About these data: all values are estimated by a machine-learned model of the named method and are neither calculated nor measured. Some random noise has been added.

The entry for the Y(0001)/polar orthorhombic hafnia-type HfO2(210) junction incorporating 1.10 ML of H (remark: this method failed a lab check: a work of adhesion's change between two substrates) records the ML-r2SCAN+rVV10 work of separation as about 2.1 J/m².
ML-r2SCAN predicts the work of separation for NiAl(110) on BeAl2O4(100) (olivine structure) with 1.1e15 atoms/cm² of S trapped beneath the film (remark: not checked against measurements) to be 0.7 J/m2.
The short answer is that the ML-r2SCAN+rVV10 relaxed interfacial work of separation for Ir(111) on antifluorite-type Na2O(111) with H impurities at 1.9e14 cm⁻² between them (remark: this method failed a lab check: a work of adhesion's change between two substrates) is 1.15 J/m².
For reference, the ML-r2SCAN+rVV10 work of separation (relaxed separated slabs minus the joined interface, per unit area, with the impurity on its preferred side) for V(110) deposited over 3.8 atoms of N per square nanometre on Y2O3(110) (bixbyite structure) (remark: this method failed a lab check: a work of adhesion's change between two substrates) is about 1.77 J/m².
